{"compound": "(103)-oriented SnCa2S4 surface", "space_group": "Fddd", "method": "ML-r2SCAN+rVV10", "E_vac − E_VBM [eV]": 5.79}
{"compound": "Ga2Te", "space_group": "P-3m1", "method": "ML-r2SCAN+rVV10", "remark": "without LO-TO splitting", "highest Γ-point phonon frequency [cm^-1]": 169}
{"compound": "Pm-3m TmAu(111) on F-43m SiC(100), fit 2", "method": "ML-r2SCAN+rVV10 with HSE06 band edges", "remark": "this method failed a lab check; 4f levels left out", "Schottky barrier to the conduction band [eV]": 0.68}
{"compound": "AlGa7As8", "space_group": "F-43m", "system": "Sn(Ga) defect", "method": "ML-HSE", "remark": "further charges may be stable", "trap level Et − Ev (0/+1) [eV]": 1.48}
{"compound": "CrMn2Ni5", "space_group": "Cm", "method": "ML-r²SCAN", "bulk elastic modulus [GPa]": 169}
{"compound": "(001)-oriented SnHgLi2Se4 surface", "space_group": "I-42m", "method": "ML-r²SCAN", "surface energy σ [J m⁻²]": 0.31}
{"compound": "(120)-oriented SrTeS3 surface", "space_group": "Pna21", "system": "from the bulk band edges", "method": "ML-HSE", "E_vac − E_VBM [eV]": 5.26}
{"compound": "amorphous SiAlMgOx (Si:Al:Mg = 40:33:27)", "method": "ML-r2SCAN+rVV10", "remark": "a learned potential made the glass", "modulus of elasticity in tension [GPa]": 101}
{"compound": "(011)-oriented GeO4SF2 surface", "space_group": "P-1", "method": "ML-r2SCAN+rVV10", "E_vac − E_VBM [eV]": 9.69}
{"compound": "Os/BP(001) Schottky contact", "method": "ML-r²SCAN", "specific interface energy γi [J m⁻²]": 2.15}
{"compound": "Ru3Hf3GeSb2", "space_group": "P-62m", "method": "ML-r²SCAN", "plasma frequency [eV]": 3.32}
{"compound": "scandium niobate (ScNbO4)", "space_group": "P2/c", "method": "ML-r²SCAN", "clamped-ion permittivity ε∞ computed with the r2SCAN functional": 4.94}